Crystal; Symmetry; Theory; Estimated absorption onset energy minus bandgap [eV]
KRb3Mg2Ge2Te8; I-42m; ML-r2SCAN+rVV10 shifted to the HSE06 gap; 0.683
monoclinic ZnAgGeTe3; P21/c; ML-r2SCAN shifted to the HSE06 gap + spin-orbit coupling; 0.155
monoclinic AgTeO2F; P21/m; ML-r2SCAN+rVV10 shifted to the HSE06 gap; 0.316
trigonal ReSnTlO6; P312; ML-r2SCAN shifted to the HSE06 gap; 0.390
triclinic K2GeO2S; P-1; ML-r2SCAN shifted to the HSE06 gap; 0.250
ZnAlCrO4; Imma; ML-r2SCAN+U shifted to the HSE06 gap; 0.292
monoclinic ThTl2Br4I2; C2/m; ML-r2SCAN+rVV10 shifted to the HSE06 gap; 0.220
monoclinic C6H8ClCuN2; C2/c; ML-r2SCAN+rVV10 shifted to the HSE06 gap; 0.058
C18H15Cl2Ta3O2; P-1; ML-r2SCAN+rVV10 shifted to the HSE06 gap; 0.045
tetragonal IrSnCuS4; P4122; ML-r2SCAN+rVV10 shifted to the HSE06 gap; 0.164
orthorhombic ReMnRa4O8; Cmmm; ML-r2SCAN+U shifted to the HSE06 gap; 0.262
trigonal Mo2AlKO8; P-3m1; ML-r2SCAN shifted to the HSE06 gap; 0.115